Surrogate-model predictions

R-3m PdCoO2(0001) on R-3m LiPb(01-12)
functional: ML-estimated r2SCAN+rVV10
work per unit area to separate the interface into two free surfaces: 3.1 J/m²

film of tetragonal BaNb7O9(001) on rhombohedral RbLuSe2(0001)
functional: ML-estimated r2SCAN+rVV10
remark: this method failed a lab check: work of separation
work per unit area to separate the interface into two free surfaces: 0.3 J/m²

Fm-3m LiI(100) on Pnma YF3(010)
functional: ML-estimated r2SCAN+rVV10
work per unit area to separate the interface into two free surfaces: 0.4 J/m²

film of orthorhombic Hf3AlN(001) on W(110) (Im-3m)
functional: ML-estimated r2SCAN+rVV10
work per unit area to separate the interface into two free surfaces: 4.3 J/m²